1. amorphous GeSbTe (atomic ratio Ge:Sb:Te = 8:37:55): ML-r2SCAN with HSE06's shift (remark: a learned potential made the glass; this method failed a lab check) estimated Tauc bandgap E_g 0.59 eV
2. amorphous Al–Ge–O (21.4 at.% Al, 15.5 at.% Ge and 63.1 at.% O): ML-r2SCAN with HSE06's shift (remark: a learned potential made the glass; this method failed a lab check) estimated Tauc bandgap E_g 4.58 eV